* 4H-SiC(0001) contacted by MoNi$_{4}$: ML-r2SCAN with HSE06 band edges (remark: this method failed a lab check) electron barrier 1.54 eV
* GaN(0001) contacted by La$_{4}$Rh$_{3}$: ML-r2SCAN with HSE06 band edges (remark: this method failed a lab check) electron barrier 0.59 eV
* AlGaN$_{2}$(000$\bar{1}$) contacted by Pd$_{2}$As: ML-r2SCAN with HSE06 band edges (remark: this method failed a lab check) electron barrier 2.99 eV
* Ge(110) contacted by AuGa: ML-r2SCAN with HSE06 band edges (remark: this method failed a lab check) electron barrier 0.70 eV
* c-BN(110) contacted by SrVO$_{3}$: ML-r2SCAN with HSE06 band edges (remark: this method failed a lab check) electron barrier 3.57 eV
* YIr on β-Ga2O3(100): ML-r2SCAN with HSE06 band edges (remark: this method failed a lab check) electron barrier 0.10 eV
* diamond(111) contacted by MgEr: ML-r2SCAN with HSE06 band edges (remark: this method failed a lab check; 4f levels left out) electron barrier 4.24 eV
* F-terminated diamond(001) contacted by Ta$_{2}$AlC: ML-r2SCAN with HSE06 band edges (remark: this method failed a lab check) electron barrier 1.02 eV
* Si(001) contacted by MoAl$_{5}$, with Li segregation: ML-r2SCAN with HSE06 band edges (remark: this method failed a lab check) electron barrier 0.36 eV
* ScPt on AlAs(001): ML-r2SCAN with HSE06 band edges (remark: this method failed a lab check) electron barrier 0.63 eV
* AlN(000$\bar{1}$) contacted by PdSn: ML-r2SCAN with HSE06 band edges (remark: this method failed a lab check) electron barrier 3.33 eV
* Pd2B on GaSb(110): ML-r2SCAN with HSE06 band edges (remark: this method failed a lab check) electron barrier 0.36 eV
* PtSn4 on AlGaN2(10-10): ML-r2SCAN with HSE06 band edges (remark: this method failed a lab check) electron barrier 1.94 eV
* Ge(110) contacted by YZn: ML-r2SCAN with HSE06 band edges (remark: this method failed a lab check) electron barrier 0.52 eV
* 6H-SiC(0001) contacted by Ta$_{3}$Sn: ML-r2SCAN with HSE06 band edges (remark: this method failed a lab check) electron barrier 0.61 eV
* GaAs(001) contacted by LaPd$_{5}$: ML-r2SCAN with HSE06 band edges (remark: this method failed a lab check) electron barrier 0.68 eV
* GaP(110) contacted by PdSn$_{3}$: ML-r2SCAN with HSE06 band edges (remark: this method failed a lab check) electron barrier 1.38 eV
* NiSi on β-Ga2O3(100): ML-r2SCAN with HSE06 band edges (remark: this method failed a lab check) electron barrier 0.26 eV
* Si(111) contacted by BaSi$_{6}$: ML-r2SCAN with HSE06 band edges (remark: this method failed a lab check) electron barrier 0.66 eV
* Ge(110) contacted by Ni$_{2}$B: ML-r2SCAN with HSE06 band edges (remark: this method failed a lab check) electron barrier 0.52 eV
* Ga$_{2}$AsSb(001) contacted by Zr$_{2}$Ni: ML-r2SCAN with HSE06 band edges (remark: this method failed a lab check) electron barrier 0.04 eV
* Cd$_{2}$SeTe(110) contacted by YPt$_{3}$: ML-r2SCAN with HSE06 band edges (remark: this method failed a lab check) electron barrier -0.17 eV
* Si(001) contacted by Cu$_{2}$As: ML-r2SCAN with HSE06 band edges (remark: this method failed a lab check) electron barrier 0.44 eV
* CdSe(0001) contacted by NiZn: ML-r2SCAN with HSE06 band edges (remark: this method failed a lab check) electron barrier -0.18 eV
* diamond(110) contacted by RuGa: ML-r2SCAN with HSE06 band edges (remark: this method failed a lab check) electron barrier 4.35 eV
* AlSb(001) contacted by PdSi: ML-r2SCAN with HSE06 band edges (remark: this method failed a lab check) electron barrier 0.95 eV
* diamond(001) contacted by TaPt$_{2}$: ML-r2SCAN with HSE06 band edges (remark: this method failed a lab check) electron barrier 4.24 eV
* ZnO(10$\bar{1}$0) contacted by CaAl$_{2}$: ML-r2SCAN with HSE06 band edges (remark: this method failed a lab check) electron barrier -0.32 eV
* 3C-SiC(001) contacted by ZrRu$_{2}$: ML-r2SCAN with HSE06 band edges (remark: this method failed a lab check) electron barrier 0.51 eV
* AlGaN$_{2}$(0001) contacted by Er$_{3}$Si$_{5}$: ML-r2SCAN with HSE06 band edges (remark: this method failed a lab check; 4f levels left out) electron barrier 1.46 eV
* Cd on ZnO(10-10): ML-r2SCAN with HSE06 band edges (remark: this method failed a lab check) electron barrier 0.08 eV
* InAlAs$_{2}$(001) contacted by Mo$_{2}$N: ML-r2SCAN with HSE06 band edges (remark: this method failed a lab check) electron barrier 0.56 eV